Machine-learned estimates follow: all values approximate what the named method would give, and none is a calculation or measurement. Some random noise has been added.

The entry for a Na–Bi defect pair (Na_i–Bi_F) in fluorite calcium fluoride records the estimated HSE06 binding energy of the complex for neutral defects (> 0 is attractive) as 4.2 eV.
According to estimated HSE06, the binding energy for neutral pair from neutral constituents (energy cost of separating the pair) for the Nb–N complex (Nb_i–N_O) in zircon (ZrSiO4) equals 5.40 eV.
In the case of the Sr-W pair (Sr_Ge–W_i) in zincblende Si0.5Ge0.5 (F-43m, No. 216, modeled as an ordered alloy), the Eb for neutral defects (> 0 is attractive) from estimated HSE06 is about 2.06 eV.
For a vacancy of O next to Bi on Y's site in cubic Y2O3 (Ia-3), estimated HSE06 gives the binding energy (positive means attraction) for neutral defects as about 1.6 eV.
For Ag on Si's site next to B on Ge's site in zinc-blende SiGe (F-43m, an ordered alloy), we find the estimated HSE06 binding energy of the complex (neutral pair from neutral constituents, energy released on pairing) to be 0.7 eV.
The estimated r²SCAN value of the interfacial segregation energy (energy at the preferred interface site, taking the semiconductor interior as zero) for C substituting for Si at the junction of a-TaYO4 and Si(001) (remark: an idealized interface; a learned potential made the glass) is -0.9 eV.
Entry for Cr on Zn's site next to interstitial Ti in ZnTe (F-43m): estimated HSE06 binding energy (energy cost of separating the pair) for neutral defects = 2.1 eV.
We report the estimated r2SCAN+rVV10 relaxed separation work for Ag(111) bonded to Ca-terminated CaSnO3(010) with B at a coverage of 2/3 ML in between (remark: this method failed a lab check: a work of adhesion's change between two substrates) as 1.3 J/m2.
We consider the Nb(110)/HfSi(210) boundary decorated with an amount of Zr equivalent to 1.07 ML (remark: not checked against measurements), for which the estimated r²SCAN interfacial work of separation (both surfaces relaxed, impurity retained by the one that binds it more strongly) is 3.0 J/m2.
Applied to a pair made of silicon-site vanadium and an interstitial niobium atom in 4H-SiC (P6<sub>3</sub>mc), estimated HSE06 gives the binding energy (neutral pair from neutral constituents, positive means attraction) as about 2.2 eV.
Property: best-site segregation energy; system: substitutional Mg on the Si site at the buried interface of Tl (hcp)-covered SiGe(110) (remark: an idealized interface); estimated r²SCAN value: -1.1 eV.
Checked the estimated HSE06 association energy for neutral defects (> 0 is attractive) for interstitial F next to interstitial Na in diamond cubic Si (Fd-3m) and got 1.12 eV.
In the estimated r²SCAN description of Ni2B(101) coated with Pt(111), with 5.2 C atoms per square nanometre at the boundary (remark: not checked against measurements), the work of separation is about 2.8 J/m2.
The estimated HSE06 functional places the complex binding energy (> 0 is attractive) for neutral pair from neutral constituents for the Mn–Fe complex (Mn_{Si}–Fe_{Si}) in Si-I at 1.6 eV.
The estimated HSE06 number for the pairing energy (neutral defects, energy released on pairing) of Mg on Si's site next to S on Si's site in diamond cubic Si (Fd-3m) is 2.7 eV.
With exchange and correlation described by estimated r2SCAN+rVV10, the film-substrate work of separation (including relaxation, with the impurity remaining on the surface where it is more stable) for the Ir(111)/baddeleyite-type ZrO2(111) interface after the addition of 3.0 atoms/nm² of F (remark: this method failed a lab check: a work of adhesion's change between two substrates) is about 1.40 J/m2.
